Machine-learning estimates, not calculations

We ran ML-predicted r²SCAN+rVV10 on P63/mmc Tl(0001) on I41/amd CaCrO4(100) (remark: this method failed a lab check: work of separation) and found that its work of interfacial separation is 0.5 J m⁻².